Approximate values from a learned model:

We ran ML-r²SCAN+rVV10 with HSE06 band edges on rhombohedral CdCl₂(0001)/tetragonal BaO₂(001) and found that its valence band lineup (film measured from the substrate) is -3.22 eV.
We ran ML-r²SCAN+rVV10 with HSE06 band edges on cubic SrF₂(111)/cubic BaS(100) and found that its valence band lineup (film measured from the substrate) is -4.42 eV.
We ran ML-r²SCAN+rVV10 with HSE06 band edges on P63mc AlN(11-20) on R-3m RbLuSe2(0001) and found that its valence band lineup (film measured from the substrate) is -4.35 eV.
When hexagonal Si₃N₄(101̄0)/cubic AlSb(100) is calculated with ML-r²SCAN+rVV10 with HSE06 band edges, the valence band lineup (film measured from the substrate) is -1.98 eV.